Crystal, Functional, Remark, Work of separation [J m-2]
Ag₂SiO₃(001) on a La₂O₂Te(102) substrate, ML-r2SCAN+rVV10, this method failed a lab check, 1.50